| Crystal | Method | Remark | n-SBH [eV] |
|---|---|---|---|
| cubic gallium arsenide (110) contacted by orthorhombic titanium digermanide (111) | ML-r2SCAN+rVV10 with HSE06 band edges | this method failed a lab check | 0.69 |
| cubic beryllium sulfide (110) contacted by bcc tungsten (100) | ML-r2SCAN+rVV10 with HSE06 band edges | this method failed a lab check | 1.45 |
| hexagonal CaIn2P2 (10-10) contacted by hexagonal tantalum disilicide (10-10) | ML-r2SCAN+rVV10 with HSE06 band edges | this method failed a lab check | 1.30 |
| tetragonal bismuth oxyselenide (112) contacted by L21 Co2FeAl (110) | ML-r2SCAN+rVV10 with HSE06 band edges | this method failed a lab check | -0.51 |
| orthorhombic arsenic pentoxide (110) contacted by fcc aluminum (100), coincidence cell 4 | ML-r2SCAN+rVV10 with HSE06 band edges | this method failed a lab check | 0.07 |
| orthorhombic thallium fluoride (100) contacted by tetragonal tantalum dioxide (100) | ML-r2SCAN+rVV10 with HSE06 band edges | this method failed a lab check | 1.52 |
| tetragonal BaHfN2 (001) contacted by MAX-phase V2GaC (0001) | ML-r2SCAN+rVV10 with HSE06 band edges | this method failed a lab check | 1.06 |
| c-BN (110) contacted by marcasite-type nickel diantimonide (010) | ML-r2SCAN+rVV10 with HSE06 band edges | this method failed a lab check | 2.87 |
| gallium selenide (0001) (P6_3/mmc) contacted by fcc silver (111), coincidence cell 2 | ML-r2SCAN+rVV10 with HSE06 band edges | this method failed a lab check | 0.30 |
| trigonal tellurium (10-10) contacted by fcc rhodium (111) | ML-r2SCAN+rVV10 with HSE06 band edges | this method failed a lab check | 0.25 |
| silica (101) (I-42d) contacted by tetragonal Nb21S8 (110) | ML-r2SCAN+rVV10 with HSE06 band edges | this method failed a lab check | 2.54 |
| orthorhombic PdP2O6 (010) contacted by tetragonal Ir3Si (101) | ML-r2SCAN+rVV10 with HSE06 band edges | this method failed a lab check | 2.04 |
| tetragonal barium triselenide (001) contacted by hexagonal carbon (0001) | ML-r2SCAN+rVV10 with HSE06 band edges | this method failed a lab check | 0.23 |
| orthorhombic disilicon dinitride oxide (010) contacted by hexagonal palladium silicide (0001) | ML-r2SCAN+rVV10 with HSE06 band edges | this method failed a lab check | 4.38 |
| cubic zinc sulfide (100) contacted by cubic Ir3Ge7 (110), coincidence cell 2 | ML-r2SCAN+rVV10 with HSE06 band edges | this method failed a lab check | 1.68 |
| C2/m TaAs2(20-1) on R-3 MnTiO3(10-14) | ML-r2SCAN+rVV10 with HSE06 band edges | this method failed a lab check | 1.22 |
| chalcopyrite silver gallium telluride (110) contacted by hexagonal Ta4AlC3 (0001) | ML-r2SCAN+rVV10 with HSE06 band edges | this method failed a lab check | 0.11 |
| R-3 Mo3Te4(01-12) on Fd-3m C(111), fit 2 | ML-r2SCAN+rVV10 with HSE06 band edges | this method failed a lab check | 3.84 |
| P-6m2 NbN(10-11) on Pna21 MgGeN2(010) | ML-r2SCAN+rVV10 with HSE06 band edges | this method failed a lab check | 1.49 |
| cubic magnesium aluminate (110) contacted by hexagonal carbon (0001) | ML-r2SCAN+rVV10 with HSE06 band edges | this method failed a lab check | 4.03 |
| orthorhombic zinc germanium nitride (010) contacted by fcc gold (110) | ML-r2SCAN+rVV10 with HSE06 band edges | this method failed a lab check | 1.46 |
| C2/m NbAs2(20-1) on P63/mmc AgCoO2(10-10) | ML-r2SCAN+rVV10 with HSE06 band edges | this method failed a lab check | 1.12 |
| tetragonal cadmium tin arsenide (110) contacted by tetragonal pentatungsten trisilicide (110) | ML-r2SCAN+rVV10 with HSE06 band edges | this method failed a lab check | -0.37 |
| I4/mmm Hf3Te2(001) on R-3m RbLaS2(0001) | ML-r2SCAN+rVV10 with HSE06 band edges | this method failed a lab check | 3.05 |
| trigonal CaMg2As2 (0001) contacted by cubic calcium (111), coincidence cell 2 | ML-r2SCAN+rVV10 with HSE06 band edges | this method failed a lab check | 0.47 |
| cubic lead selenide (100) contacted by tetragonal Hf3Ge2 (110) | ML-r2SCAN+rVV10 with HSE06 band edges | this method failed a lab check | -0.02 |
| perovskite calcium stannate (001) contacted by tetragonal iron palladium (100) | ML-r2SCAN+rVV10 with HSE06 band edges | this method failed a lab check | 0.56 |
| rhombohedral thorium(IV) nitride (0001) contacted by cubic scandium trialuminide (110) | ML-r2SCAN+rVV10 with HSE06 band edges | this method failed a lab check | 0.53 |
| cubic potassium chloride (110) contacted by rhombohedral arsenic (0001) | ML-r2SCAN+rVV10 with HSE06 band edges | this method failed a lab check | 3.67 |
| trigonal CaMg2Bi2 (0001) contacted by cubic LaZn (110) | ML-r2SCAN+rVV10 with HSE06 band edges | this method failed a lab check | 0.41 |
| P4/mmm CoPt(001) on Fm-3m RbF(100), fit 2 | ML-r2SCAN+rVV10 with HSE06 band edges | this method failed a lab check | 3.71 |
| tetragonal lanthanum copper oxysulfide (101) contacted by hexagonal yttrium diboride (11-20) | ML-r2SCAN+rVV10 with HSE06 band edges | this method failed a lab check | 1.16 |